Estimated by a model fitted to DFT

zinc-blende BN, interstitial Lu (Luᵢ) diffusion, 3+ charge state by ML-estimated r2SCAN => migration barrier 2.75 eV
AlN, interstitial Mn (Mnᵢ) diffusion, neutral charge state by ML-estimated r2SCAN => migration barrier 1.23 eV